| Compound | Space group | Theory | Predicted band gap in the presence of spin-orbit coupling [eV] |
|---|---|---|---|
| Sc3Se5Y2 | P3m1, no. 156 | ML-r2SCAN meta-GGA | 0.00 |